At the ML-r2SCAN+rVV10 level, Na4PbSi2Se6 (C2) shows a hole mass of 1.21 m_e.
At the ML-r2SCAN+U+rVV10 level, KGaUBr6 (potassium gallium uranium bromide) (P-31c) shows a hole mass of 4.3 m_e.
According to ML-r2SCAN+rVV10, SnCl2·4H2O (P21/c) has a hole mass of 5.5 m_e.
At the ML-r²SCAN level, La2V4O13 (lanthanum vanadium oxide) (C2/c) shows a hole mass of 9.8 m_e.
According to ML-r2SCAN+rVV10, CsLi4Cl5 (cesium lithium chloride) (Immm) has a hole mass of 2.04 m_e.
At the ML-r²SCAN level, RbMgPO4 (Pna21) shows a hole mass of 7.6 m_e.
According to ML-r2SCAN+U, PbMn3Cr2(SiO4)6 (P1) has a hole mass of 8.8 m_e.
According to ML-r2SCAN+U, Na3TmO6 (Cmmm) has a hole mass of 4.0 m_e.
At the ML-r2SCAN+U+rVV10 level, BSBr7 (P21/c) shows a hole mass of 5.9 m_e.
At the ML-r2SCAN+U+rVV10 level, TlCoScCl6 (thallium cobalt scandium chloride) (C2) shows a hole mass of 2.09 m_e.
At the ML-r2SCAN+rVV10 level, C20H20Cl2CoN4O10 (P-1) shows a hole mass of 21.4 m_e.
According to ML-r²SCAN, LaBiWF6 (lanthanum bismuth tungsten fluoride) (P-31c) has a hole mass of 6.9 m_e.
At the ML-r2SCAN+U level, Sn2UBr6 (tin uranium bromide) (Cm) shows a hole mass of 5.9 m_e.
At the ML-r²SCAN level, Ba4Ca2TeSO12 (P-4m2) shows a hole mass of 3.3 m_e.
At the ML-r²SCAN level, Sr6NbCd3Br6O8 (C2/m) shows a hole mass of 17.9 m_e.
At the ML-r²SCAN level, Li5AlSe4 (lithium aluminum selenide) (P21/m) shows a hole mass of 1.02 m_e.
At the ML-r2SCAN+rVV10 level, As11H12Te4Tl2 (P-1) shows a hole mass of 1.39 m_e.
According to ML-r2SCAN+U, Fe2GaB3O8 (R-3) has a hole mass of 26.5 m_e.
According to ML-r²SCAN, BaRuF6 (barium ruthenium fluoride) (C2/m) has a hole mass of 23.1 m_e.
At the ML-r2SCAN+U+rVV10 level, CuMgNiF6 (copper magnesium nickel fluoride) (P42nm) shows a hole mass of 11.1 m_e.
According to ML-r2SCAN, averaged at 300 K, over all directions, LuMoN3 (lutetium molybdenum nitride) (C2/c) has a mean hole mass of 1.34 mₑ.
According to ML-r²SCAN, PbMg2O4 (lead magnesium oxide) (Pnma) has a hole mass of 3.13 m_e.
According to ML-r²SCAN, Na3NpSn2S6 (P-1) has a hole mass of 1.34 m_e.
At the ML-r2SCAN+rVV10 level, C10H8Cu2N8 (P21/c) shows a hole mass of 9.6 m_e.
At the ML-r2SCAN+rVV10 level, In2HfI2Br4 (C2/m) shows a hole mass of 1.11 m_e.
According to ML-r²SCAN, Al27As25N2 (P1) has a hole mass of 0.76 m_e.
According to ML-r2SCAN+rVV10, RbAgMnS2 (C2/m) has a hole mass of 1.85 m_e.
At the ML-r²SCAN level, RbAuH4 (rubidium gold hydride) (C2/c) shows a hole mass of 1.56 m_e.
According to ML-r²SCAN, ScIn2AlO6 (R3) has a hole mass of 3.4 m_e.
According to ML-r²SCAN, CsTl2Fe2O4 (cesium thallium iron oxide) (Pnma) has a hole mass of 8.1 m_e.
According to ML-r²SCAN, LiSrPO4 (P63) has a hole mass of 7.2 m_e.
At the ML-r²SCAN level, CaScO(GeO4) (C2/c) shows a hole mass of 3.5 m_e.